Predictions of a model fitted to DFT for possibly hypothetical materials (not calculations).

Formula; Symmetry; Functional; E_coh with spin-orbit coupling [eV atom⁻¹]
Pt2GaSb; P21/m; ML-r2SCAN; 4.4
monoclinic RbSbF4; P2_1/c; ML-r2SCAN; 3.9
tetragonal AgTeSeO6; P-4m2; ML-r2SCAN; 3.2
Ba4Nb3O10; I4/mmm; ML-r2SCAN; 6.4
orthorhombic TlGa2SbSe3; Amm2; ML-r2SCAN+rVV10; 3.1
RbNaWS4; P21/m; ML-r2SCAN+rVV10; 4.2
Mg6AuSn2; Immm; ML-r2SCAN; 2.5
Pd3Ni2Ag; P4/mmm; ML-r2SCAN; 4.1
trigonal YScTe2; P-3m1; ML-r2SCAN+rVV10; 4.7
orthorhombic Nb2Ga2GeSi; Cmcm; ML-r2SCAN; 4.9
orthorhombic CrRh3Ag2; Cmmm; ML-r2SCAN; 4.1
trigonal La2PtIn6; P-3m1; ML-r2SCAN; 3.6
VRu2Pt; Imm2; ML-r2SCAN; 5.8
Ba4Sr6InGa3; C2/m; ML-r2SCAN; 2.4
cubic NiSnSe; P2_13; ML-r2SCAN+rVV10; 3.9
Ca2PdAg; Fm-3m; ML-r2SCAN; 3.3
Rh2TaAl; P4/mmm; ML-r2SCAN; 6.3
trigonal B4H12I4IrS2; P-3; ML-r2SCAN+rVV10; 3.3
tetragonal ScCu7Ge2; I4/mmm; ML-r2SCAN; 4.0
triclinic SrBi3; P-1; ML-r2SCAN+rVV10; 2.5
trigonal SrCa4Au2; P-3m1; ML-r2SCAN; 2.9
orthorhombic La7Pt2Ga2; Imm2; ML-r2SCAN; 4.6
tetragonal Ba2MnAu4Ga3; P-4m2; ML-r2SCAN; 3.6
Si10H17N3PbS2; P-1; ML-r2SCAN+rVV10; 3.7